Approximate values from a learned model for possibly hypothetical materials

ML-r²SCAN+rVV10 gives W$_{2}$CuSrO$_{8}$ in P$\bar{1}$ a K$_{0}$ of 88 GPa.

ML-r²SCAN+rVV10 gives ZnMgSe$_{2}$ in Cmc2$_{1}$ (T = 300 K) a k$_{L}$ (no isotope scattering) of 11.5 W m-1 K-1.